Estimates for ideal, clean interfaces

[surrogate r2SCAN+rVV10] CdSe(110) (F-43m)/ThSe2(101) (Pnma) stack: work of separation = 0.59 J/m^2
[surrogate r2SCAN+rVV10] V8N(100) (P42/mnm)/MoP(10-11) (P-6m2) stack: work of separation = 5.04 J/m^2
[surrogate r2SCAN+rVV10] Lu2Sn2O7(110) (Fd-3m)/ScF3(110) (Pm-3m) stack: work of separation = 1.07 J/m^2
[surrogate r2SCAN+rVV10] I41/amd Mo2N(100) on C2/m TaAs2(20-1): work of separation = 2.55 J/m^2
[surrogate r2SCAN+rVV10] LaPd3(100) (Pm-3m)/Zr5Ge3(10-10) (P63/mcm) stack: work of separation = 4.08 J/m^2
[surrogate r2SCAN+rVV10] I41/amd Sn(101) on I-42d AgGaS2(103) (remark: this method failed a lab check: work of separation): work of separation = 0.86 J/m^2
[surrogate r2SCAN+rVV10] Cu3Au(111) bonded to Zr-terminated orthorhombic perovskite-type CaZrO3(010) (remark: this method failed a lab check: a work of adhesion's change between two substrates): work of separation = 1.16 J/m^2
[surrogate r2SCAN+rVV10] SrNbO3(010) (Pnma)/MgCu2(100) (Fd-3m) stack: work of separation = 1.77 J/m^2
[surrogate r2SCAN+rVV10] Sb(0001) bonded to Mo-terminated A15-type Mo3Si(110) (remark: this method has passed no lab check, and failed one on pairs that react): work of separation = 3.15 J/m^2
[surrogate r2SCAN+rVV10] PrMg2(100) (Fd-3m)/La(110) (Fm-3m) stack: work of separation = 1.74 J/m^2
[surrogate r2SCAN+rVV10] TiAl(101) (P4/mmm)/NdBO3(101) (Pnma) stack (remark: this method failed a lab check: work of separation): work of separation = 1.23 J/m^2
[surrogate r2SCAN+rVV10] Mo3B2(201) (P4/mbm)/TbZn(110) (Pm-3m) stack: work of separation = 3.58 J/m^2
[surrogate r2SCAN+rVV10] ZnCl2(010) (Pna21)/RuSb2(010) (Pnnm) stack: work of separation = 0.7 J/m^2
[surrogate r2SCAN+rVV10] RuB2(100) (Pmmn)/SrMg2Bi2(10-11) (P-3m1) stack (remark: this method failed a lab check: work of separation): work of separation = 1.34 J/m^2
[surrogate r2SCAN+rVV10] P63/mmc Mg(10-10) on Fm-3m SrF2(111) (remark: this method failed a lab check: work of separation): work of separation = 0.39 J/m^2
[surrogate r2SCAN+rVV10] Bi(01-12) (R-3m)/Li2CN2(101) (I4/mmm) stack (remark: this method failed a lab check: work of separation): work of separation = 0.24 J/m^2
[surrogate r2SCAN+rVV10] Na(111) (Im-3m)/Er2O2Se(0001) (P-3m1) stack (remark: this method failed a lab check: work of separation): work of separation = 0.78 J/m^2
[surrogate r2SCAN+rVV10] FeAl6(100) (Cmcm)/Re(10-10) (P63/mmc) stack: work of separation = 3.87 J/m^2
[surrogate r2SCAN+rVV10] LuMg(111) (Pm-3m)/MgB9N(0001) (R-3m) stack (remark: this method failed a lab check: work of separation): work of separation = 3.2 J/m^2
[surrogate r2SCAN+rVV10] LaAlO3(10-14) (R-3c)/Bi2Sn2O7(110) (Fd-3m) stack: work of separation = 1.13 J/m^2
[surrogate r2SCAN+rVV10] Mo5Si3(100) (I4/mcm)/ScSi(010) (Cmcm) stack: work of separation = 3.01 J/m^2
[surrogate r2SCAN+rVV10] I4/mmm TiH2(112) on Im-3m Mo(111): work of separation = 3.33 J/m^2
[surrogate r2SCAN+rVV10] CdSe(0001)B (P63mc)/CdS(0001)B (P63mc) stack: work of separation = 1.05 J/m^2
[surrogate r2SCAN+rVV10] NiGe(001) (Pnma)/YPtSb(100) (F-43m) stack (remark: this method failed a lab check: work of separation): work of separation = 1.96 J/m^2